ML estimates for materials that may not exist (not calculations).

We ran ML-r²SCAN with HSE06 band edges on hydrogen in an interstitial position (H_i) in Ca3VN3 in Cmcm, orthorhombic (remark: further charges may be stable) and found that its (+1/0) level relative to the valence band maximum is 1.0 eV.
We ran ML-HSE06 on calcium on the nitrogen site (Ca_N) in C7H7CaNO6 in C2/c, monoclinic (remark: further charges may be stable) and found that its (+1/0) level relative to the valence band maximum is 2.6 eV.
When gallium replacing cadmium (Ga_Cd) in K2CdPb in Cmcm, orthorhombic is calculated with ML-r²SCAN with HSE06 band edges (remark: further charges may be stable), the (+1/0) level relative to the valence band maximum is 0.3 eV.
We ran ML-HSE06 on O vacancy in LiHoO2 in C2/c (remark: further charges may be stable; 4f levels left out) and found that its (+1/0) level relative to the valence band maximum is 4.3 eV.
We ran ML-DD-RSH-CAM on tin on the zinc site (Sn_Zn) in ZnSnO3 in R-3, rhombohedral (remark: further charges may be stable) and found that its (+1/0) level relative to the valence band maximum is 4.6 eV.
When aluminum replacing zinc (Al_Zn) in ordered ZnTe0.5S0.5 in Cm, monoclinic is calculated with ML-r²SCAN with HSE06 band edges (remark: further charges may be stable), the (+1/0) level relative to the valence band maximum is 2.1 eV.
When nitrogen replacing oxygen (N_O) in MgSc2O4 in Fd-3m, cubic is calculated with ML-r²SCAN with HSE06 band edges (remark: further charges may be stable), the (+1/0) level relative to the valence band maximum is 1.6 eV.
When iron replacing zinc (Fe_Zn) in BaZn2As2 in Pnma, orthorhombic is calculated with ML-DD-RSH-CAM (remark: further charges may be stable), the (+1/0) level relative to the valence band maximum is 0.1 eV.